Surrogate-model predictions

| formula | space group | case | method | remark | result |
|---|---|---|---|---|---|
| SnO2 | P42/mnm | interstitial S atom carrying total charge -2, rutile | ML-HSE06 | - | migration barrier 0.56 eV |
| wurtzite GaN | - | Hf at a site normally held by Ga and an extra O atom between lattice sites side by side | ML-predicted HSE06 | shallow levels aren't counted | transition level above valence band (+1/-1) 2.08 eV |
| 4H-SiC | P63mc | Pd at a Si site paired with an extra, interstitial O atom | estimated HSE06 | - | binding energy with the Fermi level at mid-gap 0.77 eV |
| beta-Si3N4 | P63/m | one Zr atom in place of a host Si atom adjacent to the P-on-N substitution | ML-estimated HSE06 | shallow levels aren't counted | +2/+1 thermodynamic level (from VBM) 1.08 eV |
| zinc-blende ZnS | - | mobile interstitial Ni [+2] | ML-estimated HSE06 | - | energy barrier for diffusion (excluding formation) 0.75 eV |
| ZrSiO4 | I41/amd | Mo-on-Si substitution as a nearest neighbour of one Mg atom in place of a host Si atom | ML-predicted HSE06 | shallow levels aren't counted | transition level above valence band (-2/-3) 6.22 eV |
| tetragonal ZrO2 | - | N atom at an interstitial site with charge +1 | surrogate HSE06 | - | diffusion barrier 1.63 eV |
| h-BN | - | Be_B-Li_i pair | estimated HSE06 | - | pair binding energy (Be_B(-1) + Li_i(+1) → Be_B–Li_i(0)) 1.67 eV |
| quartz-type germanium oxide | - | substitutional Lu impurity at the Ge site complexed with vanadium at an interstitial site | estimated HSE06 | - | Eb (positive if bound) for Lu_Ge[-] + vanadium_i[+] -> (Lu_Ge-vanadium_i)[0] 1.36 eV |
| diamond cubic Si | Fd-3m | Ag on the Si sublattice immediately neighbouring an interstitial Be atom | ML-HSE06 | shallow levels aren't counted | transition level above valence band (+1/0) 0.34 eV |
| Hf0.5Zr0.5O2 in hafnia's polar orthorhombic form, with Hf and Zr in alternate (001) planes | - | Ga at a Hf site paired with Ge substituting for Hf | ML-estimated HSE06 | - | pair binding energy (Ga_Hf(0) + Ge_Hf(0) → Ga_Hf–Ge_Hf(0)) 0.41 eV |
| wurtzite BeO | - | complex of a single Cl interstitial and the La_Be substitutional defect at nearest-neighbour separation | surrogate HSE06 | - | binding energy associated with La_Be(+1) + Cl_i(0) → La_Be–Cl_i(+1) 0.71 eV |
| Si2N2O | Cmc21 | substitutional As on the N site and P substituting for O side by side | surrogate HSE06 | - | binding energy of the pair in charge state +2 1.15 eV |
| cubic diamond (C) | - | interstitial N beside substitutional O on the C sublattice | ML-HSE06 | shallow levels aren't counted | transition level for +1/0 relative to the VBM 1.8 eV |
| θ-Al2O3 | C2/m | one H atom in an interstitial position as a nearest neighbour of the Be interstitial | ML-predicted HSE06 | shallow levels aren't counted | thermodynamic +1/-1 level above the valence band 5.9 eV |
| wurtzite AlN | - | Fe on Al's site next to a vacancy of N | ML-predicted HSE06 | - | charge-conserving binding energy for Fe_Al(0) + v_N(+1) → Fe_Al–v_N(+1) 0.53 eV |